Estimated by a model fitted to DFT

surrogate HSE06 predicts that vacancy-mediated Hf_C (V_C partner), q = -1 in SiC (4H) has a migration barrier of 4.42 eV.
surrogate r2SCAN predicts that the Pd interstitial [0] in ZnSe (zinc-blende) has a migration energy of 0.46 eV.